Estimates, from a fitted model

Columns: ML-estimated band gap [electron volts]; ML-estimated fusion temperature [kelvins]; ML-estimated isotropic shear modulus [GPa]; ML-estimated average atomic volume [Å³]; ML-estimated highest zone-center phonon frequency [cm⁻¹]
Ba0.2Sr0.8S: 3.99 2308 32.2 28 234
Sr₆Sb₆Se₁₇: 1.24 1011 17.2 28 210
SrAsS₂F [No. 129]: 2.06 966 20.0 22 440
CuY₀.₁₅Ga₀.₈₅Te₂: 1.19 1089 22.0 27 225
Cd₀.₅Hg₀.₅Te [No. 186]: 0.50 1058 13.9 34 153
Al₀.₂₇Ga₀.₇₃As [No. 216]: 1.77 1467 44.9 23 365
Mo₃Na₂Se₃O₁₆: 3.16 887 23.0 14.1 986
K₂.₄Na₀.₆Sb: 1.04 953 7.8 39 178